{"compound": "CaNi₂Al", "space_group": "#194", "method": "ML-r²SCAN", "plasma energy [eV]": 5.14}
{"compound": "Hf₂MgRa", "space_group": "#123", "method": "ML-r²SCAN", "plasma energy [eV]": 3.22}
{"compound": "Ta₆CoMo₂Ir₃", "space_group": "#42", "method": "ML-r²SCAN", "plasma energy [eV]": 3.24}
{"compound": "Ba₂PtAu₃Ge₄", "space_group": "#115", "method": "ML-r²SCAN", "plasma energy [eV]": 4.52}
{"compound": "Cu₁₀Pt₅S₁₂O₈", "space_group": "#12", "method": "ML-r²SCAN+rVV10, from the Fermi surface", "average plasma frequency ωp [eV]": 1.30}
{"compound": "Sc₂VN₃", "space_group": "#71", "method": "ML-r²SCAN", "plasma energy [eV]": 2.35}
{"compound": "Mg₁₆Zn₃Ag₆Pd₈", "space_group": "#64", "method": "ML-r²SCAN", "plasma energy [eV]": 5.81}
{"compound": "AcYZn3Si2", "space_group": "Cmcm", "method": "ML-r²SCAN", "plasma energy [eV]": 2.84}